Learned estimates of DFT results for possibly hypothetical materials (not calculations):

When Hf2Si on top of β-Ga2O3(001) is calculated with ML-r2SCAN with HSE06 band edges (remark: this method failed a lab check), the electron barrier is -0.09 eV. When the ML WSi2N4/Mo(111) interface is calculated with ML-r2SCAN+rVV10 with HSE06 band edges (remark: this method failed a lab check), the electron barrier is 0.26 eV. We ran ML-RPBE on a (10-10)-oriented YAu3Sn4 surface in P-3m1 and found that its adsorption energy of H by RPBE is 0.07 eV. We ran ML-r2SCAN+rVV10 on Si0.74Ge0.26Ox glass (remark: a learned potential made the glass) and found that its formation energy is -2.64 eV/atom. When a-SiO2/(Po,Ca)Ox/a-HfO2 (Po:Ca = 75:25 in the interlayer) is calculated with ML-DFT (r2SCAN) (remark: a learned potential made the glass; this method failed a lab check; the HfO2 is largely crystalline), the threshold shift is -0.871 V. We ran ML-r2SCAN+rVV10 on a Gd2BiO2(001)/CaTe(100) stack (remark: this method failed a lab check) and found that its work of separation is 1.03 J/m². When the (100) surface of Y3Ag2In4 in C2/m is calculated with ML-RPBE, the adsorption energy of H by RPBE is -0.38 eV. We ran ML-DFT (r2SCAN) on Ta0.81Ge0.19O2.41 glass (remark: a learned potential made the glass) and found that its static dielectric constant is 15.9. We ran ML-r2SCAN and HSE06 on GdTaPo4 in I4_1/a and found that its static dielectric constant is 20.8. We ran ML-DFT (r2SCAN) on amorphous H60Si18C11N11 at 2.296 g/cm³ (remark: a learned potential made the glass) and found that its static dielectric constant is 6.63. When the (103) surface of HfMn12 in I4/mmm is calculated with ML-DFT (r2SCAN), the surface energy is 1.87 J/m². When the ML MoSi2N4/Ti2CCl2 interface is calculated with ML-r2SCAN+rVV10 with HSE06 band edges (remark: this method failed a lab check), the electron barrier is 1.36 eV. We ran ML-DFT (r2SCAN) on the (111) surface of ScTa4Ru5 in P4/mmm and found that its adsorption energy of H2O by r2SCAN is -1.03 eV. We ran ML-DFT (r2SCAN) on Ti2MoSi2 in P-1 and found that its resistivity at 300 K is 59 μΩ cm. When In0.125Al0.6875Ga0.1875As/InP on InAs(001) is calculated with ML-HSE06+SOC (remark: this method failed a lab check), the electron barrier from the first layer into the second is -0.38 eV. When the point defect V(O) in Ba4RuTi2O10 in Cmce is calculated with ML-hybrid DFT (HSE06) (remark: further charges may be stable), the transition level above valence band (+1/0) is 2.02 eV. When Y0.76Hf0.11Ta0.07Sr0.06O1.59 glass is calculated with ML-r2SCAN+rVV10 (remark: a learned potential made the glass), the formation energy is -3.74 eV/atom. When a Pt(110)/CdSiAs2(110) stack is calculated with ML-r2SCAN+rVV10 (remark: this method failed a lab check), the work of separation is 3.25 J/m². We ran an ML model of the study of a defect (r2SCAN+rVV10, against HSE06's band edges) on the point defect P(S) in K2CeYS4 in I4_132 (remark: further charges may be stable) and found that its defect's formation energy in mid-gap, under the growth that favours it is 1.22 eV. When a (111)-oriented MgTi3C4 surface in Pm-3m is calculated with ML-DFT (r2SCAN), the surface energy is 1.51 J/m². When a (10-11)-oriented Mn2BiW3 surface in R-3 is calculated with ML-RPBE, the adsorption energy of H by RPBE is -0.47 eV. When Pt on top of O-terminated diamond(111) is calculated with ML-DFT (r2SCAN), the interface energy is -0.22 J/m². When Ca3Sc4O9 in Cmme is calculated with ML-DFT (r2SCAN), the formation energy is -3.58 eV per atom. When Te0.47Si0.39Ga0.14 glass is calculated with ML-r2SCAN with HSE06's shift (remark: a learned potential made the glass; this method failed a lab check), the estimated Tauc gap is 1.04 eV. We ran ML-DFT (r2SCAN) on NaPaSiO5 in P-1 and found that its mean linear thermal expansion at 300 K is 9.5 ppm/K. We ran ML-DFT (r2SCAN) on Ag2HgOI2 in Cmc21 and found that its shear modulus is 6.5 GPa. When the point defect V(O) (q = 0) in CdGaON in Pmn2_1 (under oxygen-rich conditions) is calculated with ML-DFT (r2SCAN), the formation energy is 3.64 eV. We ran ML-r2SCANh on MoCr11Si24 in F222 and found that its static dielectric constant is 55.3. We ran ML-r2SCAN, quasi-harmonic to first order on Co2Si5Rh in P2/m and found that its mean linear thermal expansion at 300 K by r2SCAN is 8.1 10⁻⁶/K. We ran ML-r2SCAN+rVV10 on Pmmn Cu3Al(001) on Cmcm SnSe(010) (remark: this method failed a lab check) and found that its work of separation is 0.88 J/m². We ran ML-r2SCAN with HSE06's shift on silicon barium aluminum boron oxynitride glass (Si0.57Ba0.25Al0.12B0.06O1.107N0.369) (remark: a learned potential made the glass; this method failed a lab check) and found that its estimated Tauc gap is 5.13 eV. When Pt(111) in contact with Ca-terminated CaTiO3(010) is calculated with ML-r2SCAN+rVV10 with HSE06 band edges, the electron barrier is 1.74 eV.